Approximate values from a learned model.

With ML-r²SCAN, we obtain for Tl2In5Sb3S4 (Pm) a κL (avg., isotopically pure, 300 K, r2SCAN-BTE) of 0.77 W/m-K. With ML-r2SCAN+rVV10, we obtain for triclinic YSbO4 (P-1, triclinic) a κL (avg., isotopically pure, 300 K, r2SCAN-BTE) of 5.6 W/m-K. Calculations on orthorhombic Ba2Lu2O5 (Ima2, orthorhombic) (T/K = 300) with ML-r²SCAN yield a κL (isotopically pure) of 2.52 W/m-K. With ML-r2SCAN+rVV10, we obtain for trigonal Ge3SSe2 (P3m1, trigonal) (T/K = 300) a κL (isotopically pure) of 3.07 W/m-K. Calculations on CsUTeO6 (P-62m) (at 300 K) with ML-r²SCAN yield a κL (isotopically pure) of 2.79 W/m-K. With ML-r2SCAN+rVV10, we obtain for Ba3Au2N4 (Pnma) (at 300 K) a κL (isotopically pure) of 1.93 W/m-K. With ML-r²SCAN, we obtain for triclinic C14H8Cl5O3PS (P-1, triclinic) (T/K = 300) a κL (isotopically pure) of 1.10 W/m-K. Calculations on monoclinic Rb2ScPuS4 (P2/m, monoclinic) (T/K = 300) with ML-r2SCAN+rVV10 yield a κL (isotopically pure) of 2.97 W/m-K. Calculations on monoclinic Ba3Ra2La5Co5O20 (Pc, monoclinic) (T/K = 300) with ML-r2SCAN+U yield a κL (isotopically pure) of 1.64 W/m-K. Calculations on monoclinic MgCd3Te4 (C2, monoclinic) with ML-r²SCAN yield a κL (avg., isotopically pure, 300 K, r2SCAN-BTE) of 3.9 W/m-K. Calculations on trigonal La2O2S (P-3m1, trigonal) (temperature: 300) with ML-r²SCAN yield a κL (avg., isotopically pure, 300 K, r2SCAN-BTE) of 10.9 W/m-K. With ML-r²SCAN, we obtain for tetragonal AgZn2InSe4 (I-42m, tetragonal) (T/K = 300) a κL (isotopically pure) of 2.70 W/m-K. Calculations on monoclinic SrP3 (C2/m, monoclinic) (T/K = 300) with ML-r2SCAN+rVV10 yield a κL (isotopically pure) of 2.99 W/m-K. Calculations on orthorhombic Ba2InGaS5 (Cmc2_1, orthorhombic) (T/K = 300) with ML-r²SCAN yield a κL (isotopically pure) of 1.37 W/m-K. With ML-r2SCAN+rVV10, we obtain for PaBr11 (P-1) a κL (avg., isotopically pure, 300 K, r2SCAN-BTE) of 0.34 W/m-K. With ML-r2SCAN+rVV10, we obtain for rhombohedral PdNCl (R-3m, rhombohedral) (T/K = 300) a κL (isotopically pure) of 18.7 W/m-K.